Properties predicted by machine learning for possibly hypothetical materials.

We ran ML-DFT (r2SCAN) on KSr3PaBi2P4 (P63) and found that its r2SCAN gap without the coupling is 0.6 eV. We ran ML-DFT (r2SCAN) on Ag2HgSiO4 (I-4, tetragonal) and found that its interband ε2 (5 eV) is 2.6. When a cubic CuBr (100)/defect chalcopyrite ZnAl2Se4 (100) stack is calculated with ML-r2SCAN+rVV10, the shortest distance across is 2.3 Å. When RbCu5V3O13 (R-3m, rhombohedral) is calculated with ML-DFT (r2SCAN), the distance to the next valence band of its spin is 0.01 eV. When Sr2FeSi3SnC3 (P1, triclinic) is calculated with ML-DFT (r2SCAN), the lowest plasma frequency is 0.8 eV. We ran ML-r2SCAN and r2SCAN+rVV10 on BaSr3MgZnAs2P2 (Cmc21, orthorhombic) and found that its ionic permittivity is 8. We ran ML-r2SCAN+U on LaAu3O2 (C2/m, monoclinic) and found that its volume is 18 Å³ per atom. When CaLa3Y2 (P4/mmm, tetragonal) is calculated with ML-DFT (r2SCAN), the lowest plasmon is 10 eV.